formula  space group  system  functional  IP [eV]
cubic ordered Cd$_{0.5}$Zn$_{0.5}$Ga$_2$O$_4$ (3 1 1)  F-43m  -  ML-r²SCAN  6.05
tetragonal MoAlMgO$_4$ (1 1 1)  P-4m2  -  ML-r²SCAN  3.87
tetragonal YbOCl (0 0 1)  P4/nmm  -  ML-r²SCAN+rVV10  7.22
rhombohedral InCdSbTe (11-20)  R3m  -  ML-r²SCAN+rVV10  5.11
RaPSi2O6  C2/c  (110) surface  ML-r²SCAN+U  4.76
orthorhombic RhYGeO$_5$ (2 0 1)  Pbam  -  ML-r²SCAN  5.00
triclinic C$_{11}$H$_{13}$N$_2$O$_2$PS (1 -1 0)  P-1  -  ML-r²SCAN+rVV10  5.48
AgTiP2S6  C2  (10-1) surface  ML-r²SCAN+rVV10  5.71
SnS  Cc  (010) surface  ML-r²SCAN+rVV10  4.94
monoclinic FeBiSe$_3$ (1 0 -1)  P2$_1$/m  -  ML-r²SCAN  5.36
Co6GdO12  P3121  (0001) surface  ML-r²SCAN  5.35
FrSr2Li2ReI4Cl7(201) surface  P-1, #2  -  ML-r²SCAN  6.06